Values estimated by a neural network

At the ML-HSE06 + SOC level, InAs/In0.25Al0.75As0.1875Sb0.8125 (substrate: GaSb(001)) shows a predicted band gap of the first layer of 0.262 eV.
At the ML-DFT-r2SCAN level, monoclinic Au2 La4 N5 (space group C2/m) shows a resistivity scaling figure of merit ρλ for the best axis of 25.1 ×10⁻¹⁶ Ω m².
At the ML-DFT-r2SCAN level, LaTiF7 (space group P21/c) shows a predicted smallest valence-to-conduction band separation at the same k-point of 5.04 eV.
At the ML-DFT-r2SCAN level, monoclinic Br2 Cd3 O2 (space group P2_1/c) shows an optical refractive index of 2.14.